Output of a DFT surrogate for possibly hypothetical materials (not simulated directly):

Sr5Si20Pd8Pt12 [Fmmm] by ML-DFT-r2SCAN => CIELAB lightness L* 75.0